Machine-learning estimates, not calculations

Within ML-predicted HSE06, the 1NN complex of the V_O defect with Re occupying one Zr site in monoclinic ZrO2 (remark: shallow levels aren't counted) is found to have a depth of the +2/+1 level below the CBM of 1.81 eV.
Within surrogate HSE06, the nearest-neighbour pair of Ag on the Si sublattice and Li at an interstitial site in diamond cubic Si (remark: shallow levels aren't counted) is found to have a CBM-referenced depth of ε(-1/-2) of 0.02 eV.